Predictions of a model fitted to DFT for known or invented materials.

ML-HSE06 + spin-orbit coupling gives the Si0.28125Ge0.71875/ZnS0.25Te0.75 heterojunction (substrate: Al0.6875Ga0.3125P(001)) (remark: this method failed a lab check) a VBM of the first layer relative to the second layer of 0.4 eV.
ML-HSE06 + spin-orbit coupling gives the In0.125Ga0.875As0.125Sb0.875/In0.75Ga0.25As0.875P0.125 heterojunction (substrate: InP(110)) (remark: this method failed a lab check) a VBM of the first layer relative to the second layer of 0.8 eV.
ML-HSE06 + spin-orbit coupling gives AlAs0.5Sb0.5/CdS0.4375Se0.5625 on InP(001) (remark: this method failed a lab check) a VBM of the first layer relative to the second layer of 1.1 eV.
ML-HSE06 + spin-orbit coupling gives the Al0.6875Ga0.3125As/InP heterojunction (substrate: InP(110)) (remark: this method failed a lab check) a VBM of the first layer relative to the second layer of 0.2 eV.
ML-HSE06 + spin-orbit coupling gives the AlAs/Hg0.25Zn0.75S heterojunction (substrate: In0.4375Al0.5625P(110)) (remark: this method failed a lab check) a VBM of the first layer relative to the second layer of 0.8 eV.
ML-HSE06 + spin-orbit coupling gives the In0.375Ga0.625As0.5Sb0.5/In0.75Al0.25As heterojunction (substrate: GaSb(001)) (remark: this method failed a lab check) a VBM of the first layer relative to the second layer of 0.4 eV.
ML-HSE06 + spin-orbit coupling gives the Al0.625Ga0.375As0.0625Sb0.9375/In0.875Al0.125P0.6875Sb0.3125 heterojunction (substrate: ZnTe(001)) (remark: this method failed a lab check) a VBM of the first layer relative to the second layer of 0.3 eV.
ML-HSE06 + spin-orbit coupling predicts that the In0.0625Ga0.9375N/Al0.0625Ga0.9375N heterojunction (substrate: GaN(0001)) (remark: this method failed a lab check) has a VBM of the first layer relative to the second layer of 0.1 eV.